Properties predicted by machine learning for real and hypothetical materials (not calculations).

At the ML-r2SCAN meta-GGA level, a (101)-oriented tetragonal NaCa<sub>2</sub>LaBrCl<sub>7</sub> surface (I4/mmm) shows a surface energy of 0.23 J/m².
According to ML-r2SCAN+rVV10, the (010) surface of Cs3BaI5 (Cm) has a surface energy of 0.20 J/m².